Approximate values from a learned model for materials that may not exist (not calculations).

Compound; Symmetry; System; Functional; Result
ZnSiTeO6; P312; at 300 K; ML-DFT-r2SCAN; tunnelling percent of conductivity 3
C11H11FSr2O3; P-1; -; ML-r²SCAN + SOC; valence spin splitting coefficient α 0.000 eV Å